formula; space group; case; method; heat of solution ΔH_sol from the pure element [eV]
cubic manganese metal (Mn); P4132; dilute-limit Sc incorporation; ML-DFT (r2SCAN); 0.10
hexagonal tin (Sn); P63/mmc; dilute-limit Ru incorporation; ML-DFT (r2SCAN); 1.81
fcc platinum; -; dilute-limit Sr incorporation; ML-DFT (r2SCAN); -0.43
rhombohedral antimony (Sb); R-3m; dilute-limit Si incorporation; ML-r²SCAN+rVV10; 0.69
beta-tungsten; -; dilute-limit Al incorporation; ML-DFT (r2SCAN); 0.01
rhombohedral rhenium (Re); R-3m; dilute-limit Mn incorporation; ML-r²SCAN+rVV10; 0.26
body-centered cubic niobium metal; -; dilute-limit Zn incorporation; ML-DFT (r2SCAN); -0.06